{"formula": "Pnnm PtGe2(101) on a R-3m Ba3P2O8(0001) substrate", "xc": "ML-r²SCAN+rVV10 with HSE06 band edges", "remark": "this method failed a lab check", "electron barrier [eV]": 4.17}
{"formula": "Pm-3m FeCo(110) on an I-42d CuAlTe2(110) substrate", "xc": "ML-r²SCAN+rVV10 with HSE06 band edges", "remark": "this method failed a lab check", "electron barrier [eV]": 1.13}